In place of calculations or measurements, all entries below give a machine-learned model's estimate of what the named method would yield. Some random noise has been added.

What does ML-r2SCAN give for the interfacial work of separation of the Os(0001)/ZrO2-ended BaZrO3(001) (cubic perovskite structure) interface with 12.3 N atoms per square nanometre (remark: not checked against measurements)? 0.1 J/m².
Note on a complex of Bi at a site normally held by S and the Nb adatom at nearest-neighbour separation in monolayer WS2: defect binding energy (pair and separate parts all uncharged, positive means bound) with ML-HSE06 is about 0.5 eV.
If you need the capture energy (drop in energy on adding one neutral interstitial to the neutral cluster) for a dopant-vacancy complex of composition B4V in Si (Fd-3m) with the Al_i defect attached, ML-HSE06 gives 4.93 eV.
System: the Nb(110)/Nb2O5(111) (B-type pentoxide structure) junction incorporating 6.9 Cl atoms per square nanometre (remark: this method failed a lab check: a work of adhesion's change between two substrates); functional: ML-r2SCAN+rVV10; relaxed adhesion energy (work per area to split the interface, minimized over which surface keeps the impurity): 0.22 J/m².
The ML-r2SCAN+rVV10 number for the relaxed separation work (lower of the values for leaving the impurity on the film or on the substrate) of Tl(0001) bonded to TaC(001) (rock salt structure) with O at 7.1 atoms per nm² in between (remark: this method has passed no lab check, and failed one on pairs that react) is 1.85 J/m2.
For the vacancy-dopant cluster binding energy (amount by which the neutral cluster lies below all its isolated neutral parts) for a single Al2Bi2V defect in silicon, the ML-HSE06 value is about 5.81 eV.
Question: For interstitial Ru at the plane of contact between Hf5Ga3 and Si(001) (remark: an idealized interface), what is the interfacial segregation energy (energy at the preferred interface site, taking the semiconductor interior as zero) in ML-r2SCAN? Answer: about -2.3 eV.
Evaluating the relaxed work of separation for the Co(0001)/Ta-ended tungsten carbide-type TaN(10-11) interface after the addition of F at 3.8 atoms per nm² (remark: this method has passed no lab check, and failed one on pairs that react) with ML-r2SCAN+rVV10 gives 2.32 J/m2.
The table lists the ML-r2SCAN work of adhesion (energy per area to part the interface into relaxed surfaces, leaving the impurity where the energy is lower) for an overlayer of Au(001) on WB(112) (α-MoB structure) with C impurities at 1.3e15 cm⁻² at the buried interface (remark: not checked against measurements) as 0.9 J/m2.
The ML-r2SCAN value of the bulk-to-interface transfer energy (dopant energy at the best interface site minus that in the semiconductor) for the MoSi2 (MoSi2 type)/Ge(110) interface with Pt at an interstitial site (remark: an idealized interface) is -1.90 eV.
With the ML-r2SCAN functional, the interfacial dopant segregation energy for the Sc (hcp)/Si(001) interface with Al at a site normally held by Si (remark: an idealized interface) works out to -1.0 eV.
The table lists the ML-HSE06 pair binding energy for monolayer WS2 with the Co adatom sitting right next to an empty S lattice site (remark: all defects neutral) as 2.4 eV.
Applied to P at a site normally held by Si in the interfacial region of HfGe/Si(001) (remark: an idealized interface), ML-r2SCAN gives the segregation energy (minimum dopant energy over interface sites minus its energy within the semiconductor) as about -0.86 eV.
Our ML-r2SCAN estimate of the interface segregation energy (referenced to the dopant inside the semiconductor, negative if the best interface site attracts it) for the Zn interstitial at the ZrGe2/Ge(001) interface (remark: an idealized interface) is about -2.0 eV.
